- I41/amd Sn(101) on Pm-3m ScF3(110): ML-r2SCAN+rVV10 with HSE06 band edges (remark: this method failed a lab check) Schottky barrier Φn 1.7 eV
- glassy germanium-tellurium-sulfur (49 at.% Ge, 31 at.% Te and 20 at.% S): ML-r2SCAN+rVV10 (remark: a learned potential made the glass) gravimetric density 4.9 g/cm^3